Within ML-DFT-r2SCAN, Cu2S3 (Ia-3) is found to have a vibrational contribution to the free energy at 1000 K of -360 meV/atom. In2Te2S (Cc) was studied in ML-r²SCAN+rVV10, where its vibrational contribution to the free energy at 1000 K equals -494 meV/atom. Within ML-r²SCAN+U, FeAlF6 (R-3) is found to have a vibrational contribution to the free energy at 1000 K of -218 meV/atom. Ba2MgO3 (P-3m1) was studied in ML-DFT-r2SCAN, where its vibrational contribution to the free energy at 1000 K equals -341 meV/atom. Within ML-DFT-r2SCAN, SiTe12Pb3 (C2/c) is found to have a vibrational contribution to the free energy at 1000 K of -582 meV/atom. BaNa3Cu7SO18 (P2) was studied in ML-DFT-r2SCAN, where its vibrational contribution to the free energy at 1000 K equals -218 meV/atom. distrontium copper trioxide (Immm) was studied in ML-DFT-r2SCAN, where its vibrational contribution to the free energy at 1000 K equals -284 meV/atom. Within ML-DFT-r2SCAN, Ti2O(PO4)2 (C2/m) is found to have a vibrational contribution to the free energy at 1000 K of -136 meV/atom.